Estimates for ideal, clean interfaces

When a tetragonal Ni₂B(101)/α-CaF₂(111) stack is calculated with ML-predicted r2SCAN+rVV10 (remark: this method failed a lab check: work of separation), the interfacial work of separation is 0.77 J m⁻².
We ran ML-predicted r2SCAN+rVV10 on a tetragonal Cu₂ZnGeS₄(110)/cubic BaF₂(110) stack and found that its interfacial work of separation is 0.49 J m⁻².
When I4/mmm WSi2(001) on Fm-3m PbSe(111) is calculated with ML-predicted r2SCAN+rVV10 (remark: this method failed a lab check: work of separation), the interfacial work of separation is 0.73 J m⁻².
We ran ML-predicted r2SCAN+rVV10 on a tetragonal TaO₂(110)/cubic Li₂Se(110) stack (remark: this method failed a lab check: work of separation) and found that its interfacial work of separation is 0.81 J m⁻².
We ran ML-predicted r2SCAN+rVV10 on an orthorhombic YCuS₂(001)/chalcopyrite-type CuPN₂(100) stack and found that its interfacial work of separation is 0.94 J m⁻².
When the matlockite-structured LaOCl(001)/Na(110) interface is calculated with ML-predicted r2SCAN+rVV10 (remark: this method failed a lab check: a work of adhesion's change between two substrates), the interfacial work of separation is 0.3 J m⁻².
When I4/mcm TiSb2(110) on P21212 As2SO6(001) is calculated with ML-predicted r2SCAN+rVV10 (remark: this method failed a lab check: work of separation), the interfacial work of separation is 0.79 J m⁻².
We ran ML-predicted r2SCAN+rVV10 on a TiAl3-type NbGa₃(101)/trigonal Te(101̄0) stack (remark: this method failed a lab check: work of separation) and found that its interfacial work of separation is 1.59 J m⁻².
When Pm-3m YPt3(100) on Fm-3m Ag(111) is calculated with ML-predicted r2SCAN+rVV10, the interfacial work of separation is 2.89 J m⁻².
We ran ML-predicted r2SCAN+rVV10 on a cubic HfC(100)/cubic ErAuSn(110) stack (remark: this method failed a lab check: work of separation) and found that its interfacial work of separation is 2.03 J m⁻².
When an antifluorite Ir₂P(100)/cubic InP(100) stack is calculated with ML-predicted r2SCAN+rVV10 (remark: this method failed a lab check: work of separation), the interfacial work of separation is 3.98 J m⁻².
We ran ML-predicted r2SCAN+rVV10 on a tetragonal Cu₂HgSiTe₄(001)/cubic NaCl(100) stack and found that its interfacial work of separation is 0.24 J m⁻².
We ran ML-predicted r2SCAN+rVV10 on an orthorhombic Cu₃Ge(100)/tetragonal Zr₃Ge(100) stack and found that its interfacial work of separation is 3.15 J m⁻².
We ran ML-predicted r2SCAN+rVV10 on a tetragonal WSi₂(001)/FeSi-type PdGa(100) stack and found that its interfacial work of separation is 2.63 J m⁻².
When a cubic ScPd₃(100)/hexagonal LaSeF(101̄0) stack is calculated with ML-predicted r2SCAN+rVV10 (remark: this method failed a lab check: work of separation), the interfacial work of separation is 0.79 J m⁻².
We ran ML-predicted r2SCAN+rVV10 on AgMg(110) on V-ended SrVO3(001) (cubic perovskite structure) (remark: this method has passed no lab check, and failed one on pairs that react) and found that its interfacial work of separation is 1.34 J m⁻².
When a body-centered cubic W(111)/cubic ZrMo₂(100) stack is calculated with ML-predicted r2SCAN+rVV10, the interfacial work of separation is 5.43 J m⁻².
When a B1 LiH(100)/antifluorite Na₂O(111) stack is calculated with ML-predicted r2SCAN+rVV10, the interfacial work of separation is 0.37 J m⁻².
We ran ML-predicted r2SCAN+rVV10 on P41212 Ti5Si4(101) on P63/mmc Co(0001) and found that its interfacial work of separation is 3.98 J m⁻².
We ran ML-predicted r2SCAN+rVV10 on a body-centered cubic Li(111)/rhombohedral AlF₃(0001) stack (remark: this method failed a lab check: work of separation) and found that its interfacial work of separation is 1.65 J m⁻².
We ran ML-predicted r2SCAN+rVV10 on a NiAs-type RhTe(101̄0)/cubic Ca(100) stack and found that its interfacial work of separation is 2.28 J m⁻².
When a cubic K₂PtCl₆(100)/tetragonal BaS₃(001) stack is calculated with ML-predicted r2SCAN+rVV10, the interfacial work of separation is 0.28 J m⁻².
We ran ML-predicted r2SCAN+rVV10 on the Ti-ended tetragonal perovskite-structured PbTiO₃(100)/W(110) interface (remark: this method failed a lab check: a work of adhesion's change between two substrates) and found that its interfacial work of separation is 2.44 J m⁻².
When a tetragonal Nb₄O₅(201)/cubic C(111) stack is calculated with ML-predicted r2SCAN+rVV10 (remark: this method failed a lab check: work of separation), the interfacial work of separation is 4.16 J m⁻².
We ran ML-predicted r2SCAN+rVV10 on a full-Heusler Co₂FeAl(100)/tetragonal YSi₂(001) stack and found that its interfacial work of separation is 5.45 J m⁻².
When a cubic LaZn(110)/body-centered cubic K(110) stack is calculated with ML-predicted r2SCAN+rVV10, the interfacial work of separation is 0.54 J m⁻².
When a MgCu2-type HfMo₂(111)/cubic Pd₁₃Te₃(111) stack is calculated with ML-predicted r2SCAN+rVV10, the interfacial work of separation is 5 J m⁻².
We ran ML-predicted r2SCAN+rVV10 on a body-centered cubic V(110)/monoclinic Ta₂O₅(100) stack (remark: this method failed a lab check: work of separation) and found that its interfacial work of separation is 2.75 J m⁻².
We ran ML-predicted r2SCAN+rVV10 on the wurtzite-structured BeO(112̄0)/V(110) interface (remark: this method failed a lab check: a work of adhesion's change between two substrates) and found that its interfacial work of separation is 1.52 J m⁻².
When a cubic ScN(100)/orthorhombic Sb₂Se₃(100) stack is calculated with ML-predicted r2SCAN+rVV10, the interfacial work of separation is 0.45 J m⁻².
We ran ML-predicted r2SCAN+rVV10 on P63/mmc Ti2AlC(0001) on Pm-3m Cu3Au(110) and found that its interfacial work of separation is 4.03 J m⁻².
When an α-Co₂Si(100)/tetragonal ZnF₂(100) stack is calculated with ML-predicted r2SCAN+rVV10 (remark: this method failed a lab check: work of separation), the interfacial work of separation is 1.19 J m⁻².